ML-hybrid DFT (HSE06) predicts that the (001) facet of Ge₂NbMo₂Te₅ in I-42m (from the bulk band edges) has an E_vac − E_VBM of 5.0 eV.

ML-hybrid DFT (HSE06) predicts that the (110) facet of magnesium gallium titanium nitride (MgGa₂TiN₄) in I-42m (from the bulk band edges) has an E_vac − E_VBM of 5.9 eV.

ML-hybrid DFT (HSE06) predicts that the (100) facet of IrSiP₃ in Pc (from the bulk band edges) has an E_vac − E_VBM of 5.6 eV.

ML-DFT (r2SCAN) predicts that the (10-3) facet of Zr₄Li₂SrP₆O₂₅ in P-1 (from the bulk band edges) has an E_vac − E_VBM of 8.0 eV.

ML-hybrid DFT (HSE06) predicts that the (010) surface of Ba4Mg(CN2)4F2 in P21/c (from the bulk band edges) has an E_vac − E_VBM of 5.4 eV.

ML-DFT (r2SCAN) predicts that the (0001) facet of strontium aluminum phosphide (Sr₃Al₂P₄) in R3 (from the bulk band edges) has an E_vac − E_VBM of 3.8 eV.

ML-DFT (r2SCAN) gives the (121) surface of Zn2SnAs4 in Pnma (from the bulk band edges) an E_vac − E_VBM of 4.9 eV.

ML-hybrid DFT (HSE06) gives the (01-18) surface of RaSr14PoGe7 in R-3m (from the bulk band edges) an E_vac − E_VBM of 2.7 eV.